Surrogate-model predictions

ML-estimated r²SCAN+rVV10 gives PtIn2 (111) on NaInS2 (10-14) (remark: this method failed a lab check: work of separation) a separation work of 0.62 J/m2. ML-estimated r²SCAN+rVV10 predicts that Pna21 CdP2(100) on P43212 SiO2(001) has a separation work of 1.8 J/m2. ML-estimated r²SCAN+rVV10 gives TiSi (001) on DyH2 (111) a separation work of 2.21 J/m2. ML-estimated r²SCAN+rVV10 gives TaNi2 (112) on Ta (100) a separation work of 4.86 J/m2.